Task: estimate the ML-r2SCAN result for the (01-12) surface of BaTm3Cu2Hg2 (space group P3).
Answer: surface energy 0.86 J/m2

Q: What does ML-r2SCAN give for ScNi3Pt4 (space group I4/mmm)?
A: The predicted band-gap energy is 0.00 eV.

Q: What does ML-r2SCAN give for Co₃Rb₂S₄ (space group Ibam) (remark: without LO-TO splitting)?
A: The highest-frequency Γ mode without LO–TO splitting is 336 cm⁻¹.

Task: estimate the ML-HSE06+SOC result for Mg0.125Zn0.875O/In0.1875Al0.375Ga0.4375N on GaN(10−10) (remark: this method failed a lab check).
Answer: barrier height for holes going from Mg₀.₁₂₅Zn₀.₈₇₅O to In₀.₁₈₇₅Al₀.₃₇₅Ga₀.₄₃₇₅N 0.05 eV

Q: What does ML-r2SCAN+U give for an O₆Rh₂W(0 0 1) slab (space group P4₂/mnm)?
A: The surface energy is 1.74 J/m2.

Task: estimate the ML-r2SCAN result for the cobalt–ruthenium anti-site defect pair in Co₅Ru₃ (space group C2/c) (charge: 0).
Answer: close anti-site pair energy -0.25 eV

Q: What does ML-r2SCAN+rVV10 give for BaBiBrO₂ (space group P1̄)?
A: The bulk modulus B is 32.3 GPa.

Q: What does ML-r2SCAN+rVV10 give for GaNa₂Sn (space group Pbcm)?
A: The ΔH_f is -0.23 eV per atom.

Q: What does ML-r2SCAN+rVV10 give for a-Al₀.₅₄Si₀.₂₄La₀.₂₂OxNy (N/(N+O) = 0.22) (remark: a learned potential made the glass)?
A: The per-atom formation energy is -2.84 eV per atom.

Q: What does ML-r2SCAN+U+rVV10 give for Br₄Cl₁₄Fr₆Mn₅Sr (space group Cm)?
A: The conduction-band effective mass is 0.52 m_e.

Task: estimate the ML-HSE06 result for NaTeOF₅ (sodium pentafluoroorthotellurate) (space group P2/m) (remark: without LO-TO splitting).
Answer: highest-frequency Γ mode without LO–TO splitting 909 cm⁻¹

Task: estimate the ML-HSE06 result for MnH₃C₇O₃ (space group P1̄).
Answer: predicted band-gap energy 4.15 eV